About these data: all values are estimated by a machine-learned model of the named method and are neither calculated nor measured. Some random noise has been added.

For a system consisting of an overlayer of TiAl(101) on Al-ended Ti2AlN(0001) with 4.7 atoms of Si per square nanometre at the buried interface (remark: not checked against measurements), the surrogate r2SCAN work of separation is 2.3 J m⁻².
Applied to a single Mo vacancy and Y substituting for Te on neighbouring sites in monolayer MoTe2, surrogate HSE06 gives the defect binding energy (pair and separate parts all uncharged, positive means bound) as about 3.0 eV.
This section concerns the S–Bi complex (Sᵢ–Bi_O) in bixbyite In₂O₃ (Ia3̄, no. 206), whose pair binding energy (neutral pair from neutral constituents, energy released on pairing) in surrogate HSE06 is 2.49 eV.
Here the Eb (neutral pair from neutral constituents, positive if bound) for Cu on Si's site next to interstitial Pd in 4H-SiC (P63mc) is given by surrogate HSE06 as 4.66 eV.
The predicted binding energy (positive if they attract) (between neutral defects) for the Nb-Co pair (Nb_{Ge}–Co_{i}) in Ge, using surrogate HSE06, is 1.49 eV.
Evaluating the E_bind (neutral pair from neutral constituents, isolated defects minus complex) for Se_S-O_S in 2H-tungsten disulfide with surrogate HSE06 gives 0.7 eV.
Within the surrogate HSE06 approximation, the pairing energy for neutral pair from neutral constituents (isolated defects minus complex) for a defect pair of arsenic on the oxygen site and hydrogen on the oxygen site in rutile SnO2 takes the value 0.4 eV.
[surrogate HSE06] The pairing energy for neutral defects (positive means attraction) for Au in an interstitial position complexed with Re at the Ti position in rutile TiO2 is 0.2 eV.
If surrogate HSE06 is used for a complex of niobium at the silicon position and the nitrogen interstitial in zinc blende SiGe (#216, long-range-ordered alloy), the resulting binding energy for neutral defects (isolated defects minus complex) is 2.25 eV.
